Wherever a method is named below, the value is a machine-learned estimate of what it would give, not a calculation or measurement. Some random noise has been added.

The ML-predicted HSE06 result for the total binding energy (energy released on assembling the neutral cluster from isolated neutral defects) of a complex of one vacancy and two Se and two Mg on adjoining lattice sites in germanium is 6.49 eV.
Property: defect binding energy (pair and separate parts all uncharged, positive means bound); system: a defect pair in SiGe, ordered as zinc blende (the real alloy is random) with the Zn_Si substitutional defect next to the Ta_i defect; ML-predicted HSE06 value: 1.8 eV.
Entry for an interface between amorphous SiO1.22N0.52 and SiGe(001) containing the Fe_i defect (remark: an idealized interface; a learned potential made the glass): ML-predicted r2SCAN bulk-to-interface transfer energy (dopant energy at the best interface site minus that in the semiconductor) = -0.6 eV.
Turning to the YGa/Ge(001) interface with one Cr atom in an interstitial position (remark: an idealized interface), the ML-predicted r2SCAN segregation energy (dopant energy at the best interface site minus that inside the semiconductor) amounts to about -2.24 eV.
Our ML-predicted HSE06 estimate of the incremental interstitial binding energy for the Zr interstitial held at the dopant-decorated vacancy NV in silicon (remark: all defects neutral) is 4.19 eV.
For Si substituting for O as a nearest neighbour of interstitial vanadium in Cu2O, the ML-predicted HSE06 binding energy (cost of moving the two defects far apart, all species neutral) is 1.59 eV.
The binding energy (neutral pair relative to its separate neutral parts, positive if bound) that ML-predicted HSE06 assigns to substitutional Zr on the Si site and H at an interstitial site side by side in Si is about 1.37 eV.
Evaluating the defect binding energy (pair and separate parts all uncharged, positive means bound) for the 1NN complex of Be at a site normally held by Ge with a single Zr interstitial in Ge with ML-predicted HSE06 gives 2.07 eV.
Note on the Pt interstitial sitting between the Y2In film and the Si(111) surface (remark: an idealized interface): bulk-to-interface segregation energy with ML-predicted r2SCAN is -3.52 eV.
Property: defect-pair binding energy (all species neutral, positive for attraction); system: a complex of an interstitial vanadium atom and Se substituting for Si at nearest-neighbour separation in Si (Fd-3m); ML-predicted HSE06 value: 0.8 eV.
Property: defect binding energy (pair and separate parts all uncharged, positive means bound); system: S on the O sublattice and an interstitial vanadium atom on neighbouring sites in HfO2 (P21/c); ML-predicted HSE06 value: 0.5 eV.
Q: What is the ML-predicted HSE06 total binding energy (neutral cluster relative to all its separate neutral parts, positive if bound) for a cluster of four Zn substituted next to a vacancy in silicon? A: about 7.0 eV.
